Estimates, from a fitted model

compound | ML-estimated band gap [eV]
Mn₀.₆Mg₁.₄GeO₄ is 4.1
Bi₂Ag₂Al₂Cl₈O₃ is 2.9
BiInK₂Se₄ is 1.4
Sr₁.₄Ca₀.₆Sb₂O₇ is 4.2
K2Cu3IrS5 is 1.0
TlPdS is 0.8
Ba₀.₉₉₉Sm₀.₀₀₁SnO₃ is 3.1
KSb₀.₉₅Fe₀.₀₅ is 0.73
GeS0.5Te0.5 is 0.9
TeO1.9Se0.1 is 3.3
Mg₂.₉₇Zn₀.₀₃P₂ is 1.8
Br₆Pb₄S is 2.8
Sr3TeSe2 is 3.6
PtErCsSe₃ is 1.4
Be₀.₉Zn₀.₁O is 8.3
La₀.₈₅Bi₀.₁₅Ag₀.₄S₂ is 1.7